- a-Ge26Sb53Te21: ML-r²SCAN with HSE06's shift (remark: a learned potential made the glass; this method failed a lab check) estimated Tauc gap 0.27 eV
- a-Hf0.82B0.18O0.975N0.623: ML-r²SCAN with HSE06's shift (remark: a learned potential made the glass; this method failed a lab check) estimated Tauc gap 3.59 eV
- amorphous 74.2GeO2–25.8Nb2O5 (mol%): ML-r²SCAN with HSE06's shift (remark: a learned potential made the glass; this method failed a lab check) estimated Tauc gap 4.67 eV
- a-As25Sb15Se60: ML-r²SCAN with HSE06's shift (remark: a learned potential made the glass; this method failed a lab check) estimated Tauc gap 1.47 eV
- amorphous Ge28Se40Te32: ML-r²SCAN with HSE06's shift (remark: a learned potential made the glass; this method failed a lab check) estimated Tauc gap 0.99 eV
- amorphous 72La2O3–28Nb2O5 (mol%): ML-r²SCAN with HSE06's shift (remark: a learned potential made the glass; this method failed a lab check) estimated Tauc gap 4.69 eV
- a-As29Ga13Sb16Se42: ML-r²SCAN with HSE06's shift (remark: a learned potential made the glass; this method failed a lab check) estimated Tauc gap 1.04 eV
- a-La<sub>0.78</sub>Si<sub>0.17</sub>Sr<sub>0.05</sub>O<sub>0.91</sub>N<sub>0.43</sub>: ML-r²SCAN with HSE06's shift (remark: a learned potential made the glass; this method failed a lab check) estimated Tauc gap 3.21 eV
- amorphous 36.5Al2O3–54SiO2–9.5B2O3 (mol%): ML-r²SCAN with HSE06's shift (remark: a learned potential made the glass; this method failed a lab check) estimated Tauc gap 6.40 eV
- a-Sb4Te86Se10: ML-r²SCAN with HSE06's shift (remark: a learned potential made the glass; this method failed a lab check) estimated Tauc gap 0.49 eV
- amorphous Al47Si43Y10 oxide: ML-r²SCAN with HSE06's shift (remark: a learned potential made the glass; this method failed a lab check) estimated Tauc gap 6.39 eV
- amorphous Hf53Zr38La9 oxide: ML-r²SCAN with HSE06's shift (remark: a learned potential made the glass; this method failed a lab check) estimated Tauc gap 5.26 eV
- a-Zr0.58Hf0.42O1.714N0.19: ML-r²SCAN with HSE06's shift (remark: a learned potential made the glass; this method failed a lab check) estimated Tauc gap 4.08 eV
- amorphous 81.8Nb2O5–18.2HfO2 (mol%): ML-r²SCAN with HSE06's shift (remark: a learned potential made the glass; this method failed a lab check) estimated Tauc gap 4.17 eV
- amorphous Mo73Al27 oxide: ML-r²SCAN with HSE06's shift (remark: a learned potential made the glass; this method failed a lab check) estimated Tauc gap 4.08 eV
- amorphous 65.8HfO2–27.5Al2O3–6.7La2O3 (mol%): ML-r²SCAN with HSE06's shift (remark: a learned potential made the glass; this method failed a lab check) estimated Tauc gap 5.76 eV
- amorphous 74.1HfO2–20.1TiO2–5.8Ga2O3 (mol%): ML-r²SCAN with HSE06's shift (remark: a learned potential made the glass; this method failed a lab check) estimated Tauc gap 4.33 eV
- amorphous 54ZrO2–46TiO2 (mol%): ML-r²SCAN with HSE06's shift (remark: a learned potential made the glass; this method failed a lab check) estimated Tauc gap 4.24 eV
- amorphous 37Ta2O5–63MgO (mol%): ML-r²SCAN with HSE06's shift (remark: a learned potential made the glass; this method failed a lab check) estimated Tauc gap 4.95 eV
- amorphous 59WO3–25TiO2–16SrO (mol%): ML-r²SCAN with HSE06's shift (remark: a learned potential made the glass; this method failed a lab check) estimated Tauc gap 4.17 eV
- a-Hf0.63Lu0.26Al0.11O0.591N0.816: ML-r²SCAN with HSE06's shift (remark: a learned potential made the glass; this method failed a lab check) estimated Tauc gap 3.20 eV
- a-Ge25Si3S51Te21: ML-r²SCAN with HSE06's shift (remark: a learned potential made the glass; this method failed a lab check) estimated Tauc gap 1.32 eV
- amorphous 71SiO2–29La2O3 (mol%): ML-r²SCAN with HSE06's shift (remark: a learned potential made the glass; this method failed a lab check) estimated Tauc gap 6.36 eV
- amorphous 29Al2O3–54.2SiO2–12.9TiO2–3.9BaO (mol%): ML-r²SCAN with HSE06's shift (remark: a learned potential made the glass; this method failed a lab check) estimated Tauc gap 4.52 eV